# Approximate values from a learned model

Calculations on Y2Hf3Si4 (I4/mmm) with ML-r2SCAN yield a formation energy per atom of -0.8 eV atom⁻¹.
With ML-r2SCAN, we obtain for orthorhombic HoCrO4Br (Pmma, no. 51) a formation energy per atom of -2.5 eV atom⁻¹.
Calculations on monoclinic BaCl2·2H2O (C2/c, no. 15) with ML-r2SCAN yield a formation energy per atom of -1.7 eV atom⁻¹.
Calculations on Cs2SnSe2S (P1) with ML-r2SCAN+rVV10 yield a formation energy per atom of -1.1 eV atom⁻¹.